compound	functional	remark	work of separation (WoS) [J/m²]
interface between Zn(0001) and rhombohedral trifluoride-structured AlF3(10−10)	ML-r2SCAN+rVV10	this method failed a lab check	0.19
interface between In(101) and spinel-structured ZnAl2O4(001)	ML-r2SCAN+rVV10	this method failed a lab check	0.52